Surrogate-model predictions

According to surrogate r²SCAN+rVV10, cubic Cs2SnCl6(111) deposited on cubic Cs2PtCl6(111) has a work of separation of 0.3 J/m².

According to surrogate r²SCAN+rVV10, cubic LaSn3(100) deposited on hexagonal CaIn2P2(0001) (remark: this method failed a lab check: work of separation) has a work of separation of 1.7 J/m².

According to surrogate r²SCAN+rVV10, Bi(0001) on AlN(11−20) (wurtzite structure) (remark: this method failed its lab check) has a work of separation of 0.5 J/m².

At the surrogate r²SCAN+rVV10 level, rock-salt InTe(100) deposited on cubic YH2(110) shows a work of separation of 1.5 J/m².